We used a machine-learned model to estimate what the named method would give for every value below; these are not calculations or measurements. Some random noise has been added.

[estimated HSE06] The defect-pair binding energy for one Sb atom in place of a host O atom and an interstitial B atom on neighbouring sites in TiO2 (P42/mnm) (remark: all defects neutral) is -0.2 eV.
Estimated HSE06 | interstitial Li with the S_i defect as its nearest neighbour in Ga2O3 (C2/m) | neutral binding energy (referenced to the two isolated neutral defects, positive if pairing is favoured) | 2.0 eV
Result for a pair of adjacent defects in monolayer MoSe2 comprising Sb at a site normally held by Se and the N_Se substitutional defect, estimated HSE06 level, pair dissociation energy (energy needed to split the neutral pair into isolated neutral defects): about 0.9 eV.
The estimated HSE06 functional places the pair binding energy (neutral charge states, negative if unbound) for the 1NN complex of a vacancy on the In sublattice with Ge occupying one Zn site in InGaZnO4 (P2/m) at about 4.3 eV.
We consider a single Li atom replacing Ge next to the As_O substitutional defect in quartz-type GeO2, for which the estimated HSE06 pair stabilization energy (energy saved by combining two neutral defects into a neutral complex) is 7.78 eV.
The estimated HSE06 value of the neutral-pair binding energy (positive when the pair is more stable than its separate neutral parts) for the nearest-neighbour pair of one Mn atom in place of a host B atom and Fe at an interstitial site in bulk hexagonal BN is about 2.2 eV.
